Estimated by a model fitted to DFT

formula  space group  system  theory  result
4H-SiC  -  nearest-neighbour pair of one K atom in place of a host C atom and interstitial Cl  ML-HSE06  neutral complex dissociation energy 3.6 eV
bixbyite In2O3  -  Cr atom at an interstitial site beside C replacing an O atom  ML-HSE06  binding energy, neutral complex from neutral partners 1.73 eV
α-GaN  -  nearest-neighbor pair of P on the Ga site and a Mn atom occupying a Ga site  estimated HSE06  binding energy of the +2 complex 0.29 eV
corundum (Al2O3)  -  Mo on Al's site next to interstitial F  estimated HSE06  binding energy associated with Mo_Al(-1) + F_i(-1) → Mo_Al–F_i(-2) 0.1 eV
fluorite CaF2  -  Mn_Ca-Cr_i complex  estimated HSE06  binding energy in the neutral charge state 1.36 eV
β-Ga2O3  -  La_Ga-Mo_Ga complex  ML-estimated HSE06  binding energy when E_F lies at the conduction band's bottom 0.09 eV
zinc-blende GaP  -  nearest-neighbor pair of substitutional Be on the Ga sublattice and substitutional Be on the Ga sublattice  ML-HSE06  binding energy for E_F pinned at the valence band's top -0.4 eV
monoclinic HfO2  -  O_Hf-Cu_i complex  ML-estimated HSE06  charge-conserving binding energy for O_Hf(-4) + Cu_i(-1) → O_Hf–Cu_i(-5) 1.76 eV
BN  F-43m  As replacing a B atom next to Ba replacing a B atom  ML-predicted HSE06  binding energy (positive if they attract) (As_B(+2) + Ba_B(-1) → As_B–Ba_B(+1)) 1.58 eV
rhombohedral LaAlO3  R-3c  interstitial C next to interstitial N  surrogate HSE06  binding energy associated with C_i(+4) + N_i(-1) → C_i–N_i(+3) 2.57 eV
SiGe, ordered as zinc blende (the real alloy is random)  -  extra Mn atom between lattice sites and the O-on-Si substitution side by side  estimated HSE06  binding energy of the neutral pair 1.83 eV
wurtzite AlN  -  As_N-Si_Al pair  estimated HSE06  binding energy (positive if they attract) (As_N(+1) + Si_Al(+1) → As_N–Si_Al(+2)) -0.31 eV
cubic Y2O3  Ia-3  first-neighbour pair formed by Cl occupying one O site and F at a site normally held by O  ML-HSE06  association energy for Cl_O(0) + F_O(-1) → Cl_O–F_O(-1) 0.4 eV
zinc-blende InP  -  Sc on In's site next to interstitial Co  estimated HSE06  complex binding energy for total charge +1 0.15 eV
m-ZrO2  -  nearest-neighbour pair of interstitial Mn and Cl on the O sublattice  ML-estimated HSE06  binding energy of the neutral pair 0.77 eV
C  Fd-3m  Te_C substitutional defect with the O_i defect as its nearest neighbour  ML-HSE06  pair binding energy at total charge +2 0.45 eV
diamond cubic Si  Fd-3m  complex of a copper interstitial and interstitial nitrogen  ML-HSE06  binding energy of the neutral pair 1.65 eV
alpha-Ge  -  Be_i-Cu_i complex  estimated HSE06  binding energy with pair and constituents neutral 0.62 eV
HfSiO4  I41/amd  Mn replacing a Si atom beside a La_Hf substitution  ML-estimated HSE06  binding energy (positive if they attract) (La_Hf(-1) + Mn_Si(+2) → La_Hf–Mn_Si(+1)) 0.92 eV
HfZrO4  Pc  one H atom in an interstitial position immediately neighbouring Ge substituting for Hf, an ordered alloy  ML-predicted HSE06  binding energy associated with Ge_Hf(0) + H_i(-1) → Ge_Hf–H_i(-1) 1.03 eV
zinc-blende CdTe  F-43m  H interstitial and interstitial F on neighbouring sites  ML-estimated HSE06  binding energy of the 0 complex 0.71 eV
antiferrodistortive SrTiO3  -  As on Ti's site next to a vacancy of O  estimated HSE06  binding energy (positive if they attract) (As_Ti(+1) + v_O(+2) → As_Ti–v_O(+3)) 0.17 eV
β-Si3N4  -  complex of the Si vacancy and Sc on the Si sublattice at nearest-neighbour separation  ML-predicted HSE06  binding energy, neutral complex from neutral partners 1.75 eV
anatase TiO2  I41/amd  Sc on Ti's site next to interstitial N  ML-estimated HSE06  binding energy (positive if they attract) (between neutral defects) 1.81 eV